Estimated by a model fitted to DFT

ML-estimated r2SCAN+rVV10 gives the HfSiO$_{4}$(110)/CsICl$_{2}$(10-11) interface a separation work of 0.68 J m⁻².

ML-estimated r2SCAN+rVV10 predicts that the YNi$_{2}$(110)/AlN(11-20) interface (remark: this method failed a lab check: work of separation) has a separation work of 2.35 J m⁻².